Q: What does ML-HSE06 give for monoclinic MnBiF$_{5}$ in C2/c, No. 15?
A: The optical dielectric constant is 2.56.

Q: What does ML-r2SCAN with HSE06 band edges give for Ca on Sb's site in Li3SbO4 in P2/c (in the growth that favours it most) (remark: further charges may be stable)?
A: The formation energy ΔE$_{f}$ with the Fermi level at the center of the bandgap is 3.07 eV.

Q: What does ML-r2SCAN+rVV10 give for a (22$\bar{1}$)-oriented monoclinic Ba$_{2}$FeN$_{2}$ surface in P2$_{1}$/c, No. 14?
A: The E$_{vac}$ − E$_{VBM}$ is 1.96 eV.

Task: estimate the ML-r2SCAN+rVV10 result for a Sb2TeSeS(11-20) slab in R3m (from the bulk band edges).
Answer: E$_{vac}$ − E$_{VBM}$ 4.88 eV

Q: What does ML-r2SCAN give for ZrV2FeRh4Ga2 in C2/m?
A: The predicted band gap is 0.00 eV.

Task: estimate the ML-r2SCAN+rVV10 result for orthorhombic Na$_{2}$SnBr$_{4}$ in Cmmm, No. 65.
Answer: effective hole mass 1.90 m_e

Q: What does ML-r2SCAN give for a (1$\bar{1}$0)-oriented triclinic KMnS$_{2}$ surface in P$\bar{1}$, No. 2?
A: The E$_{vac}$ − E$_{VBM}$ is 4.13 eV.

Q: What does ML-r2SCAN+rVV10 with HSE06 band edges give for an In (110) contact to LaRhO$_{3}$ (110) (remark: this method failed a lab check)?
A: The Schottky barrier to the conduction band is 0.69 eV.

Q: What does ML-r2SCAN give for a (112)-oriented orthorhombic WCrAs surface in Pnma, No. 62?
A: The surface energy γ is 1.15 J m⁻².

Task: estimate the ML-r2SCAN, quasi-harmonic to first order result for tetragonal LaBi$_{2}$O$_{4}$Se in P4/mmm, No. 123.
Answer: r²SCAN orientation-averaged coefficient of linear thermal expansion at 300 K 12.8 10⁻⁶/K

Q: What does ML-r2SCAN+rVV10 give for the Ti$_{2}$CCl$_{2}$/monolayer h-BN contact?
A: The W$_{ad}$ (unrelaxed) is 0.26 J m⁻².

Q: What does ML-r2SCAN with HSE06 band edges give for interstitial beryllium in orthorhombic Mg$_{5}$BeO$_{6}$ in C222, No. 21 (remark: further charges may be stable)?
A: The (1+/0) charge transition level above the VBM is 6.01 eV.

Task: estimate the ML-r2SCAN result for a (11$\bar{2}$0)-oriented rhombohedral PbNi$_{2}$TiO$_{6}$ surface in R$\bar{3}$c, No. 167.
Answer: surface energy γ 1.16 J m⁻²

Q: What does ML-r2SCAN with HSE06 band edges give for Cl on O's site in Ag2SeO3 in P21/c (remark: further charges may be stable)?
A: The (1+/0) charge transition level above the VBM is 1.78 eV.

Task: estimate the ML-r2SCAN result for the amorphous SiO$_{2}$/HfO$_{2}$ interface modified by an oxide layer of 75 at.% Sc and 25 at.% Bi on a cation basis (remark: a learned potential made the glass; this method failed a lab check; the HfO2 is largely crystalline).
Answer: V$_{th}$ shift -0.307 V

Task: estimate the ML-r2SCAN result for AgZnMg in P2/m.
Answer: incompressibility 77 GPa